Approximate values: calculated results with some random noise added.

The entry for P replacing N at the interface between In0.25Ga0.75N and the GaN(0001) substrate (sheet concentration of 0.71×10¹⁴ atoms/cm²) records the approximate r²SCAN energy to transfer the dopant from the In0.25Ga0.75N interior to the interface as 0.0 eV.
The approximate r²SCAN (VASP, relaxed) data give the energy of segregation from the bulk for a-Ti0.50Ge0.50/Ge interface model 1 with S_Ge in plane 5 (site 1, 4 Ge in the first shell) as -0.06 eV.
System: C in place of As or P at the interface of In0.5Ga0.5P on GaAs(001) (1.56×10¹⁴ per cm²); functional: approximate HSE; energy to transfer the dopant from the In0.5Ga0.5P interior to the interface: -0.26 eV.
The approximate PBE0 result for the (0/-2) transition level above the valence band of the fluorine–vacancy complex (FO–VGe) in tetragonal germania (remark: the host may rearrange around F_O–v_Ge(0); F_O–v_Ge can rearrange into a lower defect) is about 2.2 eV.
For the metastable (+1/0) donor level above the valence band of Si on C's site next to interstitial N in 4H-SiC (P63mc) (remark: Si_C–N_i(0) is lower with its parts further apart; Si_C–N_i can rearrange into a lower defect), approximate HSE yields 2.21 eV.
For a TiS2 contact to GeS monolayer, the approximate r²SCAN+rVV10 rigid work of separation is about 0.46 J m⁻².
Property: upper bound on the 3D migration barrier; system: W migration by the interstitial mechanism in SiC (P63mc, 4H, charge 0); approximate r²SCAN value: 3.7 eV.
For the chlorine–zirconium complex (ClO–ZrAl) in corundum (aluminum oxide) (remark: Cl_O–Zr_Al(-1) has rearranged away from the named sites; the host may rearrange around Cl_O–Zr_Al(-1)), the binding energy of the complex (> 0 is attractive) for (Cl_O–Zr_Al)^-1 formed from Cl_O^+1 + Zr_Al^-1 + e⁻ at the approximate HSE level of theory is about 1.5 eV.
Note on Si on In's site next to a vacancy of In in bixbyite In2O3 (Ia-3): metastable (-1/-2) double acceptor level above the valence band with approximate r²SCAN is about 0.9 eV.
The approximate HSE prediction for the (+1/-1) transition level above the valence band of the germanium–oxygen complex (Ge_Ga–O_i) in β-gallium(III) oxide (C2/m) is 2.4 eV.
Going by approximate HSE, the binding energy of the complex (> 0 is attractive) for neutral defects for the selenium–zinc complex (SeP–ZnIn) in indium(III) phosphide should be about 2.2 eV.
We consider the platinum–tin complex (PtSi–SnSi) in silicon, for which the approximate HSE binding energy of the complex (> 0 is attractive) for neutral defects is about 0.6 eV.
Our approximate r²SCAN+rVV10 estimate of the interfacial work of separation for tetragonal Ba2OTe(001) with a hexagonal Dy(10-10) overlayer (remark: this method failed a lab check: work of separation) is about 0.71 J m⁻².
